Estimates, from a fitted model

For each compound: ML-estimated band gap [eV]; ML-estimated Hill shear modulus [GPa]; ML-estimated incompressibility [GPa]
P21/c SnS1.8O0.2 1.99 22 33.3
BaSrZnTe0.03W0.97O6 3.56 59 135
Ag2TePt2Rh4S8 0.75 31 110
Ga0.75In0.25As 1.09 40 69
Cs2HgGe3Se8 2.17 10 18.2
Cs3Er(PO4)2 6.88 25 48.1
BaNbS2 0.71 36 68
P21/c RuSbS 0.94 90 129